formula, functional, shortest nearest-neighbour distance across the interface [Å]
"CaAg(111) (Cmcm) on top of NbP(001) (I41md), coincidence cell 2", ML-r²SCAN+rVV10, 2.8
"In(101) (I4/mmm) on top of RuAl(110) (Pm-3m), coincidence cell 2", ML-r²SCAN+rVV10, 2.7
YPt2(100) (Fd-3m) on top of LaAlO3(110) (Pm-3m), ML-r²SCAN+rVV10, 2.1
Fm-3m ZrB12(111) on Fm-3m MgO(100), ML-r²SCAN+rVV10, 1.5
I41/amd ZrSiO4(110) on I41/a SrMoO4(001), ML-r²SCAN+rVV10, 2.2
I222 Ag2BaSnSe4(010) on P63/mmc MoTe2(0001), ML-r²SCAN+rVV10, 3.6
"MnSb(10-10) (P63/mmc) on top of GeS(100) (Pnma), coincidence cell 2", ML-r²SCAN+rVV10, 3.0
In(110) (I4/mmm) on top of Sc2O3(100) (Ia-3), ML-r²SCAN+rVV10, 2.1
Fd-3m La2Hf2O7(110) on Pm-3m SrTl(110), ML-r²SCAN+rVV10, 2.4
I-4 ZnIn2Te4(100) on Pm-3m ScF3(110), ML-r²SCAN+rVV10, 2.6
MgV2O6(001) (C2/m) on top of Hf(10-10) (P63/mmc), ML-r²SCAN+rVV10, 2.1
Bi2In4S9(101) (P21/m) on top of Ge(111) (Fd-3m), ML-r²SCAN+rVV10, 2.3
RbSmSe2(10-14) (R-3m) on top of PbSe(110) (Fm-3m), ML-r²SCAN+rVV10, 2.9
Mo3Al2C(100) (P4132) on top of NiSi(011) (Pnma), ML-r²SCAN+rVV10, 1.9
Al(100) (Fm-3m) on top of Co2MnGa(100) (Fm-3m), ML-r²SCAN+rVV10, 2.4
LiRhO2(10-14) (R-3m) on top of GaP(110) (F-43m), ML-r²SCAN+rVV10, 1.9
BeO(10-10) (P63mc) on top of LaMg(111) (Pm-3m), ML-r²SCAN+rVV10, 2.3
FeNi3(100) (Pm-3m) on top of TaON(100) (P21/c), ML-r²SCAN+rVV10, 1.9
MgTe(10-10) (P63mc) on top of NbP(103) (I41md), ML-r²SCAN+rVV10, 2.5
Pm-3m LuPd(110) on I222 Ag2BaSnS4(100), ML-r²SCAN+rVV10, 2.5
ZrTe2(0001) (P-3m1) on top of SrMg(111) (Pm-3m), ML-r²SCAN+rVV10, 2.9
C(0001) (P63/mmc) on top of Cu2HgSiSe4(010) (Pmn21), ML-r²SCAN+rVV10, 3.5
Cs2PtC2(10-10) (P-3m1) on top of Cu(111) (Fm-3m), ML-r²SCAN+rVV10, 3.4
MgAu(110) (Pm-3m) on top of BaSnO3(100) (Pm-3m), ML-r²SCAN+rVV10, 2.0
FeNi(100) (P4/mmm) on top of CuInTe2(001) (I-42d), ML-r²SCAN+rVV10, 2.4
TbHg(100) (Pm-3m) on top of GaAs(110) (F-43m), ML-r²SCAN+rVV10, 2.8
TiGe2(111) (Fddd) on top of ScB12(111) (Fm-3m), ML-r²SCAN+rVV10, 2.1
C2/m ZnV2O6(10-1) on I41/amd LaVO4(101), ML-r²SCAN+rVV10, 2.1
Ta5N6(10-10) (P63/mcm) on top of CrB(111) (Cmcm), ML-r²SCAN+rVV10, 2.0
"SnO2(101) (P42/mnm) on top of BN(0001) (P63/mmc), coincidence cell 2", ML-r²SCAN+rVV10, 2.5
P-3m1 CaO2H2(0001) on P63/mcm Y5Si3(10-10), ML-r²SCAN+rVV10, 2.1
W(110) (Im-3m) on top of InP(100) (F-43m), ML-r²SCAN+rVV10, 2.4